Estimated by a model fitted to DFT

| compound | theory | remark | work of separation [J/m²] |
|---|---|---|---|
| Cd(0001) bonded to orthorhombic perovskite-type LaInO₃(001) | ML-r2SCAN+rVV10 | this method failed a lab check: a work of adhesion's change between two substrates | 0.72 |
| orthorhombic K₂PtS₂(011)/orthorhombic AlInN₂(010) [wurtzite (10-10)] junction | ML-r2SCAN+rVV10 | - | 0.73 |
| zircon-type NbBO₄(110)/orthorhombic Bi₂TeO₆(110) junction | ML-r2SCAN+rVV10 | - | 1.3 |
| I-42d MgGeAs2(110) on I-42d CdSiAs2(110) | ML-r2SCAN+rVV10 | - | 1.43 |
| Im-3m Ta(100) on I4/mmm Bi2O2Se(112) | ML-r2SCAN+rVV10 | this method failed a lab check: work of separation | 3.39 |
| R-3c LaCuO3(01-12) on Pnma GdScO3(001) | ML-r2SCAN+rVV10 | this method failed a lab check: work of separation | 2.82 |
| FeB-type ZrGe(010)/rutile IrO₂(100) junction | ML-r2SCAN+rVV10 | - | 3.95 |
| P21/m Pt6Si5(001) on P63/mmc NiAs(10-11) | ML-r2SCAN+rVV10 | - | 2.71 |